* Y<sub>0.48</sub>Al<sub>0.33</sub>Si<sub>0.19</sub>O<sub>0.953</sub>N<sub>0.428</sub> glass: ML-r2SCAN with HSE06's shift (remark: a learned potential made the glass; this method failed a lab check) predicted Tauc gap 4.27 eV
* tetragonal In<sub>2</sub>S<sub>3</sub>, Sn-for-In substitution (Sn<sub>In</sub>): ML-hybrid DFT (HSE06) (remark: further charges may be stable) transition level above valence band (+1/0) 1.81 eV
* 4H-SiC with an a-Y<sub>0.7</sub>Al<sub>0.3</sub>O<sub>0.91</sub>N<sub>0.39</sub> overlayer: ML-r2SCAN with hybrid band edges (remark: a learned potential made the glass; this method failed a lab check) electron barrier 0.07 eV
* triclinic LiCsI<sub>2</sub> (P-1, No. 2): ML-HSE06+D3 predicted band gap 4.97 eV